# Learned estimates of DFT results for materials that may not exist (not first-principles results)

Te2SeO7 in Pmn2_1, substitutional nitrogen impurity at the tellurium site / ML-hybrid DFT (HSE06) (remark: further charges may be stable) / (0/-1) level's depth below the conduction band minimum: 3.11 eV
Zn2SnSiAs4 in I-4, substitutional aluminum impurity at the tin site / ML-hybrid DFT (HSE06) (remark: further charges may be stable) / (0/-1) level's depth below the conduction band minimum: 1.34 eV
Cd2GeSiP4 in I-4, substitutional aluminum impurity at the silicon site / ML-r²SCAN with HSE06 band edges (remark: further charges may be stable) / (0/-1) level's depth below the conduction band minimum: 2.00 eV
GdNbO4 in C2/m, Nb on Gd's site / ML-r²SCAN with HSE06 band edges (remark: further charges may be stable) / (0/-1) level's depth below the conduction band minimum: 0.47 eV
AlSe in P-6m2, Se vacancy / ML-r²SCAN+rVV10 with HSE06 band edges (remark: further charges may be stable) / (0/-1) level's depth below the conduction band minimum: 0.56 eV
Ba2Nb2O7 in Cmc2_1, substitutional titanium impurity at the niobium site / ML-r²SCAN with HSE06 band edges (remark: further charges may be stable) / (0/-1) level's depth below the conduction band minimum: 3.16 eV
AgMg2InSe4 in I-42m, substitutional vanadium impurity at the selenium site / ML-DD-RSH-CAM (remark: further charges may be stable) / (0/-1) level's depth below the conduction band minimum: 0.52 eV
CdAlSbTe in R3m, substitutional tin impurity at the antimony site / ML-hybrid DFT (HSE06) (remark: further charges may be stable) / (0/-1) level's depth below the conduction band minimum: 1.53 eV
GaAs (gallium arsenide) in F-43m, substitutional chromium impurity at the gallium site / ML-hybrid DFT (HSE06) (remark: further charges may be stable) / (0/-1) level's depth below the conduction band minimum: 0.62 eV
K2LiAlBr6 in R-3m, interstitial aluminum / ML-hybrid DFT (HSE06) (remark: further charges may be stable) / (0/-1) level's depth below the conduction band minimum: 0.95 eV
Ag3VSe3S in R3m, substitutional silicon impurity at the vanadium site / ML-r²SCAN+rVV10 with HSE06 band edges (remark: further charges may be stable) / (0/-1) level's depth below the conduction band minimum: 1.35 eV
Cd2ZnTe2Se in Cmc2_1, substitutional lithium impurity at the zinc site / ML-r²SCAN+rVV10 with HSE06 band edges (remark: further charges may be stable) / (0/-1) level's depth below the conduction band minimum: 1.72 eV
Al4SnPo7 in Pc, substitutional iron impurity at the aluminum site / ML-hybrid DFT (HSE06) (remark: further charges may be stable) / (0/-1) level's depth below the conduction band minimum: 1.21 eV
CuPt2S4 in P2/m, Ga on S's site / ML-r²SCAN with HSE06 band edges (remark: further charges may be stable) / (0/-1) level's depth below the conduction band minimum: 0.67 eV
As2S3 (arsenic trisulfide) in P2_1/c, substitutional nitrogen impurity at the sulfur site / ML-hybrid DFT (HSE06) (remark: further charges may be stable) / (0/-1) level's depth below the conduction band minimum: 1.92 eV
ZnSe (zinc selenide) in P6_3mc, substitutional nitrogen impurity at the selenium site / ML-hybrid DFT (HSE06) (remark: further charges may be stable) / (0/-1) level's depth below the conduction band minimum: 2.38 eV
Wadsley–Roth Nb9VO25, vanadium-on-niobium antisite defect / ML-r²SCAN with HSE06 band edges (remark: further charges may be stable) / (0/-1) level's depth below the conduction band minimum: 1.20 eV
BeSiAs2 in I-42d, substitutional gallium impurity at the beryllium site / ML-r²SCAN with HSE06 band edges (remark: further charges may be stable) / (0/-1) level's depth below the conduction band minimum: 0.01 eV
In2Te in P4_32_12, hydrogen interstitial defect / ML-hybrid DFT (HSE06) (remark: further charges may be stable) / (0/-1) level's depth below the conduction band minimum: 0.24 eV
La2SiO5 (lanthanum oxyorthosilicate) in Cmc2_1, silicon vacancy / ML-hybrid DFT (HSE06) (remark: further charges may be stable) / (0/-1) level's depth below the conduction band minimum: 3.81 eV
MgS2 in Pa-3, substitutional nitrogen impurity at the sulfur site / ML-hybrid DFT (HSE06) (remark: further charges may be stable) / (0/-1) level's depth below the conduction band minimum: 2.49 eV
Na4Cd2Ge2SeS7 in Amm2, cadmium vacancy / ML-hybrid DFT (HSE06) (remark: further charges may be stable) / (0/-1) level's depth below the conduction band minimum: 1.94 eV
Ba4Sr2Sc3Sb3O18 in P2_1, substitutional boron impurity at the antimony site / ML-r²SCAN with HSE06 band edges (remark: further charges may be stable) / (0/-1) level's depth below the conduction band minimum: 3.61 eV
NbS2Cl2 in P-1, chlorine vacancy / ML-hybrid DFT (HSE06) (remark: further charges may be stable) / (0/-1) level's depth below the conduction band minimum: 0.99 eV
InAs in P63mc, Mg on In's site / ML-hybrid DFT (HSE06) (remark: further charges may be stable) / (0/-1) level's depth below the conduction band minimum: 0.42 eV
Mo2O4(P2O7) in Pnma, C on O's site / ML-hybrid DFT (HSE06) (remark: further charges may be stable) / (0/-1) level's depth below the conduction band minimum: 0.95 eV
SiS2 (silicon disulfide) in I-42d, substitutional phosphorus impurity at the sulfur site / ML-r²SCAN with HSE06 band edges (remark: further charges may be stable) / (0/-1) level's depth below the conduction band minimum: 2.08 eV
CaAl2C2 in P-3m1, interstitial carbon / ML-r²SCAN with HSE06 band edges (remark: further charges may be stable) / (0/-1) level's depth below the conduction band minimum: 0.55 eV
SiO2 (silica) in Pbca, substitutional iron impurity at the silicon site / ML-r²SCAN with HSE06 band edges (remark: further charges may be stable) / (0/-1) level's depth below the conduction band minimum: 5.42 eV
Ca2MgAs2 in Cmc21, Cr on Mg's site / ML-r²SCAN+rVV10 with HSE06 band edges (remark: further charges may be stable) / (0/-1) level's depth below the conduction band minimum: 0.92 eV
GeS2 in Fdd2, P on S's site / ML-r²SCAN+rVV10 with HSE06 band edges (remark: further charges may be stable) / (0/-1) level's depth below the conduction band minimum: 1.67 eV
Al2Se3 in I41/amd, Se on Al's site / ML-DD-RSH-CAM (remark: further charges may be stable) / (0/-1) level's depth below the conduction band minimum: 1.07 eV